# Output of a DFT surrogate for known or invented materials

crystal & space group & case & theory & WF [eV] \\
\hline
TiNiFe$_6$ & #123 & (1 1 2) face & ML-r²SCAN & 4.69 \\
MnCo3Pd4 & R-3m & (01-18) surface & ML-r²SCAN & 4.71 \\